Provenance: each value below was estimated by a machine-learned model emulating the named method, and none was calculated or measured. Some random noise has been added.

With the surrogate HSE06 hybrid DFT functional, the complex binding energy (sum of the two neutral formation energies minus that of the neutral pair) for an added gold atom on top of the layer captured by the Mo monovacancy in 1L-MoS2 works out to about 2.9 eV.
For an extra nickel atom on the monolayer adjacent to arsenic at a site normally held by W in 1L-WSe2, we find the surrogate HSE06 hybrid DFT pair stabilization energy (energy saved by combining two neutral defects into a neutral complex) to be 3.0 eV.
The surrogate HSE06 hybrid DFT binding energy (positive if they attract) (between neutral defects) for a boron–phosphorus defect pair (B_i–P_O) in beta-Ga2O3 is 1.7 eV.
In this work, the pair dissociation energy (energy needed to split the neutral pair into isolated neutral defects) for substitutional nickel on the Mo site next to the chlorine adatom in 1L-MoSe2 at the surrogate HSE06 hybrid DFT level is 1.4 eV.
Turning to the Ru-O pair (Ru_{i}–O_{i}) in 2H-tungsten(IV) selenide (P63/mmc, #194), the surrogate HSE06 hybrid DFT association energy for neutral pair from neutral constituents (positive = bound) amounts to 0.6 eV.
Question: For the (Al(i) + P(O)) complex in α-stannous oxide, what is the association energy (positive = bound) for neutral pair from neutral constituents in surrogate HSE06 hybrid DFT? Answer: 1.0 eV.
For reference, the surrogate HSE06 hybrid DFT complex binding energy (positive if bound) for neutral defects for the N–Al complex (N_O–Al_i) in zircon-type ZrSiO4 is 5.17 eV.
The surrogate HSE06 hybrid DFT result for the association energy (isolated defects minus complex) for neutral pair from neutral constituents of O-site C next to N in an interstitial position in monoclinic Ga<sub>2</sub>O<sub>3</sub> is 3.73 eV.
Note on interstitial Zn paired with a vacant Se site in 2H-tungsten(IV) selenide (P6_3/mmc, hexagonal): association energy (> 0 is attractive) for neutral pair from neutral constituents with surrogate HSE06 hybrid DFT is 2.6 eV.
For reference, the surrogate HSE06 hybrid DFT pair binding energy (> 0 is attractive) for neutral pair from neutral constituents for interstitial Hf next to interstitial Li in 2H-WSe2 (P63/mmc) is about 0.89 eV.
For gold in an interstitial position next to vanadium in an interstitial position in wurtzite beryllium monoxide, we find the surrogate HSE06 hybrid DFT association energy (neutral defects, positive = bound) to be 1.71 eV.
Method: surrogate HSE06 hybrid DFT; property: association energy for neutral defects (> 0 is attractive); structure: a Cd–Ta defect pair (Cd$_{\mathrm{Zn}}$–Ta$_{\mathrm{i}}$) in ZnO; value: about 0.49 eV.
Surrogate HSE06 hybrid DFT binding energy for neutral pair from neutral constituents (energy cost of separating the pair) for Ru on Mo's site next to interstitial F in 2H-MoS2 (P63/mmc): 0.86 eV.
If you need the complex binding energy (energy released on pairing) for neutral pair from neutral constituents for Br on O's site next to H on O's site in bixbyite In2O3 (Ia-3), surrogate HSE06 hybrid DFT gives 0.8 eV.
With exchange and correlation described by surrogate HSE06 hybrid DFT, the binding energy (positive if they attract) (between neutral defects) for vanadium on Al's site next to Zn on Al's site in zinc-blende AlAs (F-43m) is 2.53 eV.
Next is the V_Ga–Mnᵢ complex in alpha-GaN, where surrogate HSE06 hybrid DFT puts the E_bind for neutral pair from neutral constituents (isolated defects minus complex) at about 9.21 eV.
For the neutral-pair binding energy (positive when the pair is more stable than its separate neutral parts) for a pair of adjacent defects in 1L-WS2 comprising the fluorine adatom and the phosphorus-on-S substitution, the surrogate HSE06 hybrid DFT value is 3.0 eV.
Q: What is the surrogate HSE06 hybrid DFT pairing energy for neutral defects (> 0 is attractive) for the (Cr_i + La_Ga) complex in alpha-gallium nitride? A: about 0.5 eV.
